ML-r²SCAN+rVV10 predicts that a two-layer CaB2N2H10 slab (remark: this method failed a lab check) has a work of separation of 0.28 J/m².
ML-r²SCAN+rVV10 predicts that a two-layer GeTeSe slab (remark: this method failed a lab check) has a work of separation of 0.29 J/m².
ML-r²SCAN+rVV10 gives a two-layer Zr5As2Te4 slab (remark: this method failed a lab check) a work of separation of 0.38 J/m².
ML-r²SCAN+rVV10 predicts that a two-layer YS3 slab (remark: this method failed a lab check) has a work of separation of 0.33 J/m².
ML-r²SCAN+rVV10 predicts that a two-layer NaSnAsO3F(OCl) slab (remark: this method failed a lab check) has a work of separation of 0.33 J/m².
ML-r²SCAN+rVV10 predicts that a two-layer HfNCl slab (remark: this method failed a lab check) has a work of separation of 0.25 J/m².
ML-r²SCAN+rVV10 predicts that a two-layer In3Se4 slab (remark: this method failed a lab check) has a work of separation of 0.32 J/m².
ML-r²SCAN+rVV10 predicts that a two-layer YOCl slab (remark: this method failed a lab check) has a work of separation of 0.27 J/m².
ML-r²SCAN+rVV10 gives a two-layer AlI3 slab (remark: this method failed a lab check) a work of separation of 0.17 J/m².
ML-r²SCAN+rVV10 predicts that a two-layer CaPSe3 slab (remark: this method failed a lab check) has a work of separation of 0.21 J/m².
ML-r²SCAN+rVV10 gives a two-layer SrHI slab (remark: this method failed a lab check) a work of separation of 0.25 J/m².
ML-r²SCAN+rVV10 gives bilayer VAgAs2Se6 (remark: this method failed a lab check) a work of separation of 0.31 J/m².
ML-r²SCAN+rVV10 gives a two-layer Ti2PSe2 slab (remark: this method failed a lab check) a work of separation of 0.37 J/m².
ML-r²SCAN+rVV10 predicts that a two-layer NbIrTe4 slab (remark: this method failed a lab check) has a work of separation of 0.36 J/m².
ML-r²SCAN+rVV10 predicts that a two-layer GeNi2Te3 slab (remark: this method failed a lab check) has a work of separation of 0.48 J/m².
ML-r²SCAN+rVV10 predicts that a two-layer Nb2CuSe4 slab (remark: this method failed a lab check) has a work of separation of 0.40 J/m².